Predictions of a model fitted to DFT:

Crystal & Space group & Case & Method & Remark & IP [eV] \\
\hline
(110)-oriented CaMg$_{2}$F$_{6}$ surface & #136 & - & ML-r²SCAN & - & 8.86 \\
zinc metagermanate (ZnGeO$_{3}$) & #62 & (102)-oriented surface & ML-r²SCAN & - & 7.28 \\
(100)-oriented Be$_{2}$O(AsO$_{3}$)$_{2}$ surface & #205 & - & ML-r²SCAN & - & 8.29 \\
(001)-oriented RbLiTe surface & #129 & - & ML-r2SCAN+rVV10 & - & 2.86 \\
(001)-oriented NiAu$_{4}$S$_{3}$ surface & #3 & - & ML-r2SCAN+rVV10 & - & 5.61 \\
(110)-oriented Rb$_{4}$ZrS$_{4}$ surface & #137 & - & ML-r²SCAN & - & 4.29 \\
CsLaCdTe3 & Cmcm & (010) surface & ML-r2SCAN+rVV10 & - & 3.35 \\
(10-14)-oriented K$_{2}$TbGdTi$_{2}$O$_{8}$ surface & #166 & - & ML-r²SCAN & 4f levels left out & 5.16 \\
(111)-oriented SrSnB$_{12}$ surface & #225 & - & ML-r²SCAN & - & 4.46 \\
(10-1)-oriented RaZnBr$_{2}$F$_{2}$ surface & #2 & - & ML-r²SCAN & - & 6.82 \\
(112)-oriented Sr$_{2}$LaKF$_{8}$ surface & #139 & - & ML-r²SCAN & - & 8.12 \\
Ba2BN2Cl & I4132 & (111) surface & ML-r2SCAN+rVV10 & - & 3.30 \\
(01-11)-oriented Li$_{7}$Ti$_{7}$Nb$_{5}$O$_{30}$ surface & #143 & - & ML-r²SCAN & - & 6.91 \\
(001)-oriented AgBiMo$_{2}$O$_{8}$ surface & #119 & - & ML-r²SCAN & - & 6.95 \\
cadmium aluminum sulfide (CdAl$_{2}$S$_{4}$) & #121 & (102)-oriented surface & ML-r²SCAN & - & 6.73 \\
Cd7BeTl16Br32 & C2/m & (10-1) surface & ML-r²SCAN & - & 6.13 \\
(100)-oriented Sr$_{3}$SnGe$_{2}$O$_{9}$ surface & #14 & - & ML-r²SCAN & - & 6.47 \\
(100)-oriented AlTiSbO$_{6}$ surface & #102 & - & ML-r²SCAN & - & 8.14 \\
(100)-oriented Cs$_{2}$Rb$_{3}$ReO$_{6}$ surface & #12 & - & ML-r²SCAN & - & 2.47 \\
(0001)-oriented Ba$_{2}$AcNbO$_{6}$ surface & #148 & - & ML-r²SCAN & - & 3.21 \\
(11-20)-oriented Be$_{2}$SiC$_{2}$ surface & #185 & - & ML-r²SCAN & - & 4.98 \\
Zn3(PO4)2 & Aea2 & (010) surface & ML-r²SCAN & - & 7.52 \\
(110)-oriented SrZnB$_{2}$O$_{5}$ surface & #15 & - & ML-r²SCAN & - & 6.18 \\
(0001)-oriented Dy$_{2}$CF$_{2}$ surface & #164 & - & ML-r2SCAN+rVV10 & 4f levels left out & 4.04 \\